ML-r²SCAN predicts that the (010) surface of KCrSnS4 in Pm (from the bulk band edges) has a conduction band minimum below the vacuum level of 3.91 eV.
ML-r2SCAN+rVV10 shifted to the HSE06 gap predicts that SnSe5 in No. 8 has an ideal solar cell efficiency for a 0.5 μm thick absorber with direct absorption only of 19.7 %.
ML-r²SCAN gives Mg2HfPd3 in No. 65 a dip reflectance of 39.2 %.
ML-r²SCAN predicts that SrAu3Ga2 in No. 12 has a Fermi velocity v_F (rms) of 5.84 ×10⁵ m/s.